| formula | symmetry | case | theory | remark | result |
|---|---|---|---|---|---|
| triclinic Rb₂KCrH₆ | #1 | - | ML-r2SCAN | - | electron effective mass 1.28 m_e |
| monoclinic TlBa₂AsO₆ | #12 | - | ML-r2SCAN | - | predicted VBM–CBM gap 0.69 eV |
| bilayer Mo3Te4 | - | - | ML-r²SCAN+rVV10 | this method failed a lab check | ideal work of separation 0.353 J/m² |
| zirconia with a crystalline tantalum nitride metal gate, with 4.5 O/nm² at the interface | - | - | ML-r2SCAN | a learned potential made the glass | unrelaxed W_sep 3.58 J/m² |
| tetragonal Hf₃MnRu₂ | #123 | - | ML-r2SCAN | - | K_0 167 GPa |
| P6₃/mmc molybdenum diselenide (0001) covered by P6/mmm vanadium diboride (101̄1), fit 2 | - | - | ML-r²SCAN+rVV10 | this method failed a lab check | work of separation W_sep 0.58 J/m² |
| Fm-3m LaSe(100) on Fm-3m SrO(100) | - | - | ML-r²SCAN+rVV10 with HSE06 band edges | this method failed a lab check | n-type barrier height 0.60 eV |
| ruthenium dioxide (110)/monolayer MoSi₂N₄ contact | - | - | ML-r²SCAN+rVV10 with HSE06 band edges | this method failed a lab check | n-type barrier height 1.49 eV |
| trigonal Ti₄Mn₅ | #147 | - | ML-r2SCAN | - | K_0 78 GPa |
| Cs3Nb(O2)4 | I-42m | - | ML-HSE06 | - | optical permittivity ε_opt 2.66 |
| palladium(001) bonded to K-terminated potassium magnesium fluoride (001) | - | - | ML-r²SCAN+rVV10 with HSE06 band edges | - | n-type barrier height 5.69 eV |
| cubic HfPt₂Zn (111) surface | #225 | - | ML-r2SCAN | - | surface energy γ 1.49 J/m² |
| tetragonal Mo₃HfIn₃ | #129 | - | ML-r2SCAN | - | predicted VBM–CBM gap 0.00 eV |
| tetragonal Ba₃Al₂Ga₂ | #139 | single Al ↔ Ga site swap, charge: 0 | ML-r2SCAN | - | site-exchange energy for two neighboring atoms 0.08 eV |
| F4̄3m boron nitride (100)/R3̄m CuRhO₂(101̄4) heterostructure | - | - | ML-r²SCAN+rVV10 with HSE06 band edges | - | valence band offset of BN with respect to CuRhO₂ -0.56 eV |
| monoclinic BiScO₃ (bismuth scandium oxide) | #12 | (010) face, from the bulk band edges | ML-HSE06 | - | ionization potential (IP) 5.50 eV |